These calculated values have been blurred a little, so none is exact

{"formula": "4H-SiC", "case": "V_C-Si_C associate", "xc": "approximate DFT-HSE06", "remark": "Si_C–v_C can rearrange into a lower defect", "E_bind ((Si_C–V_C) (q = +1) formed from Si_C (q = 0) + V_C (q = +1), > 0 is attractive) [eV]": 1.31}